According to ML-r2SCAN+rVV10, Cs2PdH4 [P42/mnm] (temperature: 300) has a mean lattice thermal conductivity with one isotope of each element at 300 K by the Boltzmann equation in r2SCAN of 1.28 W/(m K). According to ML-DFT (r2SCAN), AgZn2InTe4 [I-4] (temperature: 300) has a mean lattice thermal conductivity with one isotope of each element at 300 K by the Boltzmann equation in r2SCAN of 3.9 W/(m K). At the ML-r2SCAN+rVV10 level, Se2Pd [P21/c] (temperature: 300) shows a mean lattice thermal conductivity with one isotope of each element at 300 K by the Boltzmann equation in r2SCAN of 10.0 W/(m K). According to ML-r2SCAN+rVV10, La2Pd2S5 [P-3] has a mean lattice thermal conductivity with one isotope of each element at 300 K by the Boltzmann equation in r2SCAN of 1.51 W/(m K). At the ML-DFT (r2SCAN) level, Ca4CoSn2SbS9 [P-3m1] shows a mean lattice thermal conductivity with one isotope of each element at 300 K by the Boltzmann equation in r2SCAN of 1.46 W/(m K). At the ML-DFT (r2SCAN) level, CsYMnSe3 [Cmcm] shows a mean lattice thermal conductivity with one isotope of each element at 300 K by the Boltzmann equation in r2SCAN of 1.50 W/(m K). At the ML-DFT (r2SCAN) level, AgGeOC [Pmc21] (at 300 kelvin) shows an isotopically pure lattice thermal conductivity of 4.8 W/(m K). According to ML-DFT (r2SCAN), BaBiZnNbO6 [P1] (at 300 kelvin) has an isotopically pure lattice thermal conductivity of 1.43 W/(m K). According to ML-DFT (r2SCAN), MgGeSb2 [I-42d] has a mean lattice thermal conductivity with one isotope of each element at 300 K by the Boltzmann equation in r2SCAN of 8.8 W/(m K). According to ML-DFT (r2SCAN), Cu2V2O7 [C2/c] (at 300 K) has an isotopically pure lattice thermal conductivity of 1.90 W/(m K). At the ML-DFT (r2SCAN) level, YRhTeO6 [P-31c] (at 300 K) shows an isotopically pure lattice thermal conductivity of 13.3 W/(m K). At the ML-DFT (r2SCAN) level, NaZn4P3 [R-3m] (temperature: 300) shows a mean lattice thermal conductivity with one isotope of each element at 300 K by the Boltzmann equation in r2SCAN of 1.95 W/(m K). According to ML-r2SCAN+rVV10, ReTeSe [F-43m] (temperature: 300) has a mean lattice thermal conductivity with one isotope of each element at 300 K by the Boltzmann equation in r2SCAN of 12.1 W/(m K). According to ML-r2SCAN+rVV10, RbCuNpSe3 [Cmcm] (at 300 kelvin) has an isotopically pure lattice thermal conductivity of 2.21 W/(m K). At the ML-DFT (r2SCAN) level, Gd3GaO6 [Cmc21] (at 300 kelvin) shows an isotopically pure lattice thermal conductivity of 5.2 W/(m K). According to ML-r2SCAN+rVV10, CuZn(OH)3F [P21/m] (at 300 kelvin) has an isotopically pure lattice thermal conductivity of 5.1 W/(m K).